Surrogate-model predictions

compound, symmetry, case, theory, result
monoclinic HfO2, P21/c, Ba on Hf's site next to Si on O's site, ML-estimated HSE06, binding energy (positive if they attract) (Ba_Hf(-2) + Si_O(+2) → Ba_Hf–Si_O(0)) 2.58 eV
4H-silicon carbide, -, "interstitial bismuth (Bi_i) diffusion, q = -1", ML-r2SCAN, migration barrier 2.02 eV